Machine-learning estimates, not calculations

| Formula | System | Theory | Migration barrier [eV] |
|---|---|---|---|
| polar orthorhombic HfO2 | vacancy-assisted diffusion of substitutional iodine on oxygen sites, +3 charge state | ML-estimated r2SCAN | 2.14 |